Predictions of a model fitted to DFT (not first-principles results)

formula & method & unrelaxed work of adhesion [J m-2] \\
\hline
ZrSiTe/single-layer GaS & ML-r2SCAN+rVV10 & 0.2 \\
monolayer SnSe on Zn(10-10) & ML-r2SCAN+rVV10 & 0.6 \\